# Estimates from a network trained on simulations (not calculations)

When orthorhombic Nb2O5 in Pmmn, #59 is calculated with ML-r²SCAN, the static εr is 27.5. We ran ML-r2SCAN+rVV10 on a-Hf0.53Al0.32Zr0.12Sn0.03OxNy (N/(N+O) = 0.53) (remark: a learned potential made the glass) and found that its formation energy per atom (E_form) is -2.44 eV per atom.